orthorhombic Sr₂HfAs₃ (space group Pmmm, orthorhombic); ML-r²SCAN+rVV10; states at Fermi level 0.248 per eV per atom
TmAu(100) [Pm3̄m]/AlGaN₂(100) [Pmc2₁] [wurtzite (11-20)] interface; ML-r²SCAN+rVV10; shortest distance across 2.23 Å
monoclinic Sr₂Ni(PO₄)₂ (space group C2/m, monoclinic); ML-r²SCAN shifted to the HSE06 gap; refractive index at long wavelengths 1.64
Ti6VGa (space group Amm2); ML-DFT-r2SCAN; hydrostatic bulk modulus 106 GPa